Output of a DFT surrogate for possibly hypothetical materials (not calculations):

| compound | space group | case | theory | remark | transition level above valence band (0/-1) [eV] |
|---|---|---|---|---|---|
| Ge3 N4 | Fd$\bar{3}$m, cubic | Cr atom occupying a Ge lattice site | ML-HSE06 | further charges may be stable | 2.45 |